ML-r²SCAN predicts that a dilute solid solution of germanium in fcc cobalt metal has a solution energy relative to the elemental solute of -0.37 eV. ML-r²SCAN predicts that amorphous Ge0.57Ti0.43OxNy (N/(N+O) = 0.37) (remark: a learned potential made the glass) has an estimated Eg including tail states of 2.15 eV.